Surrogate-model predictions

| formula | case | functional | remark | depth of the +1/0 level below the CBM [eV] |
|---|---|---|---|---|
| monoclinic HfO2 | Ni on Hf's site next to Sr on Hf's site | ML-predicted HSE06 | shallow levels aren't counted | 5.27 |